At the ML-HSE06 hybrid DFT level, FrTiGeF7 [Pmna] shows an estimated Eg^dir of 4.50 eV. At the ML-r²SCAN+rVV10 with HSE06 band edges level, SrO(100) contacted by Al(111) (remark: this method failed a lab check) shows a φBp of 3.81 eV. According to ML-r2SCAN meta-GGA, CaYSc2Ir2Au6 [No. 115] has an A^U of 0.98. At the ML-r2SCAN meta-GGA level, Cs2H2V2O7 [C2/c] shows a heat capacity per unit mass at constant volume and 298 K of 0.458 J/g·K. At the ML-r2SCAN meta-GGA level, Ni2Fe3Sn [No. 194] shows a transverse wave speed cT of 2.48 km s⁻¹. According to ML-r²SCAN+U, Ni3As2PtO9 [No. 126] has a vibrational Helmholtz free energy at 298 K of 47 meV atom⁻¹. At the ML-r2SCAN meta-GGA level, LiCuH [P4/mmm] shows an imaginary dielectric function ε2(633 nm) of 2.5. According to ML-r2SCAN meta-GGA, Sc3Pd2CuIn3 [No. 189] has a luminous transmittance of a 10 nm thick film of 23.9 %.